Estimated by a model fitted to DFT

{"formula": "LiZn(111)/vanadium dihydride (110) interface", "xc": "surrogate r2SCAN+rVV10", "work of separation [J/m²]": 1.67}
{"formula": "YPd3(111)/hafnium ditelluride (0001) interface", "xc": "surrogate r2SCAN+rVV10", "work of separation [J/m²]": 1.33}
{"formula": "P4/mmm CoPt(100) on Fm-3m Al(111)", "xc": "surrogate r2SCAN+rVV10", "work of separation [J/m²]": 4.43}
{"formula": "CuAu(110)/sodium bromide (110) interface", "xc": "surrogate r2SCAN+rVV10", "remark": "this method failed a lab check: work of separation", "work of separation [J/m²]": 0.63}
{"formula": "Pnma Co2Si(001) on P6/mmm SrAg5(10-10)", "xc": "surrogate r2SCAN+rVV10", "work of separation [J/m²]": 2.14}
{"formula": "Hf2Te(001)/AuZn(110) interface", "xc": "surrogate r2SCAN+rVV10", "work of separation [J/m²]": 1.42}
{"formula": "niobium diselenide (0001)/Ti3O(10-10) interface", "xc": "surrogate r2SCAN+rVV10", "work of separation [J/m²]": 2.41}
{"formula": "niobium diboride (11-20)/triclinic HZO(101) [baddeleyite (-101)] interface", "xc": "surrogate r2SCAN+rVV10", "remark": "this method failed a lab check: work of separation", "work of separation [J/m²]": 2.3}
{"formula": "P63/mmc Mo2GaC(0001) on P63/mmc Ti3AlC2(0001)", "xc": "surrogate r2SCAN+rVV10", "work of separation [J/m²]": 5.67}
{"formula": "niobium gallium carbide (0001)/diyttrium carbide (10-14) interface", "xc": "surrogate r2SCAN+rVV10", "work of separation [J/m²]": 3.07}
{"formula": "P63/mmc Ti2InN(0001) on Pnma PtGe(011)", "xc": "surrogate r2SCAN+rVV10", "work of separation [J/m²]": 3.72}
{"formula": "ZrIr3(100)/gold(I) bromide (001) interface", "xc": "surrogate r2SCAN+rVV10", "remark": "this method failed a lab check: work of separation", "work of separation [J/m²]": 1.37}
{"formula": "Pm-3m YZn(110) on Ama2 Sr2SnS4(010)", "xc": "surrogate r2SCAN+rVV10", "remark": "this method failed a lab check: work of separation", "work of separation [J/m²]": 1.08}
{"formula": "Li2CeP2(0001)/potassium aurate (001) interface", "xc": "surrogate r2SCAN+rVV10", "work of separation [J/m²]": 0.21}
{"formula": "iridium(100)/tantalum(110) interface", "xc": "surrogate r2SCAN+rVV10", "work of separation [J/m²]": 6.79}
{"formula": "fcc cobalt(100)/silica(001) [I-42d] interface", "xc": "surrogate r2SCAN+rVV10", "remark": "this method failed a lab check: work of separation", "work of separation [J/m²]": 2.24}